Estimates, from a fitted model

For each compound: ML-estimated longitudinal sound speed [km/s]; ML-estimated Debye temperature [K]; ML-estimated atomic volume [Å³]; ML-estimated linear thermal expansivity [10⁻⁶/K]; ML-estimated thermal conductivity [W m⁻¹ K⁻¹]
Ti3GaC2, 8.1 700 12.53 9.0 30.0
KSc3Cr2H6O14 (R-3m, #166), 5.5 410 11.48 13.9 2.72
Al0.85Ga0.15As0.85Sb0.15, 5.5 358 23.6 4.6 11.4
Y3Co3Sb5, 4.61 303 21.3 12.8 7.3
MgTiFe2Sb2, 4.89 320 18.06 12.8 2.94
Zr1.12Sb0.9Ru0.196Ir0.784, 4.72 267 20.0 7.8 5.3
BaNi2As1.9P0.1, 3.99 240 20.0 15.4 13.6
Cr2TiC, 7.6 641 11.07 8.8 21.1
ScTi, 5.7 360 20.8 9.3 20.0
Ca0.3Eu0.7Cu5, 4.15 276 15.52 17.4 67
Al0.1Cu2Ge0.9S3, 4.98 326 18.59 9.2 1.86
AgCdLuS3, 3.91 213 22.0 10.0 1.07